Compound, Symmetry, Case, Functional, Remark, Result
La3RuN5, P4/ncc, -, ML-r2SCAN+rVV10, -, energy of formation -1.1 eV per atom
1L-MoSi2N4 on a Td-WTe2 electrode, -, -, ML-r2SCAN+rVV10, -, unrelaxed work of separation 0.3 J/m²
CrNb6Cl18, R-3, -, ML-r2SCAN+rVV10, without LO-TO splitting, top optical phonon 390 cm⁻¹
Nb30.6B2.9P3.3O11.4N51.8 glass, -, -, ML-r2SCAN+rVV10, a learned potential made the glass, formation energy -1.4 eV/atom
Cs2Ho2WSe2S5, Amm2, at 300 K, ML-r2SCAN+rVV10, -, isotopically pure lattice thermal conductivity 0.8 W/(m K)
Ba2TiO3, Immm, -, ML-r2SCAN, -, shear modulus 43 GPa
Pd3Pb/AlGaN2(000-1), -, -, ML-r2SCAN, -, interface energy 1.8 J/m²
"a-HfSiO4 with a CoHf overlayer, interfacial oxygen 4.5 nm⁻²", -, -, ML-r2SCAN, a learned potential made the glass; this method failed a lab check, effective work function 4.1 eV
LaC8, P41212, -, ML-r2SCAN, -, estimated band gap 0.0 eV
"zirconium-silicon-tellurium glass (28 at.% Zr, 32 at.% Si and 40 at.% Te)", -, -, ML-r2SCAN+rVV10, a learned potential made the glass, formation energy -0.4 eV/atom
PbMoP2O8, C2/c, -, ML-r2SCAN+U, -, hole mass 6 m_e
BaFe4SiO11, P-6c2, "neutral vacant Fe site, Fe-rich", ML-r2SCAN+U, -, defect formation energy 6.8 eV